Surrogate-model predictions

Crystal, System, Functional, Complex binding energy with E_F at mid-gap [eV]
monoclinic HfO2, single B atom replacing Hf and substitutional I on the O site on neighbouring sites, ML-HSE06, 2.68